Machine-learned estimates follow: all values approximate what the named method would give, and none is a calculation or measurement. Some random noise has been added.

For a single Cr interstitial at the boundary between Si(111) and a film of La4Rh3 (remark: an idealized interface), the segregation energy (energy change on moving the dopant from inside the semiconductor to its most stable interface site) expected from estimated r2SCAN is -1.8 eV.
For reference, the estimated HSE06 pairing energy (isolated neutral defects minus neutral pair, positive if bound) for Cr at an interstitial site in the first coordination shell of an extra F atom between lattice sites in germanium is about 0.88 eV.
If estimated HSE06 is used for substitutional Bi on the O site and As occupying one O site on neighbouring sites in anatase TiO2, the resulting pair binding energy (energy of the isolated neutral defects minus that of the neutral pair) is 1.8 eV.
Within the estimated r2SCAN+rVV10 approximation, the relaxed work of adhesion for an overlayer of Ru(0001) on TiO2(110) (rutile structure) with H at an areal density of 10.5 nm^-2 at the buried interface (remark: this method failed a lab check: a work of adhesion's change between two substrates) takes the value 0.77 J/m2.
With estimated HSE06, the neutral complex binding energy for Nb on the Si sublattice in the first coordination shell of the Y-on-Si substitution in SiGe, ordered as zinc blende (the real alloy is random) is about 1.8 eV.
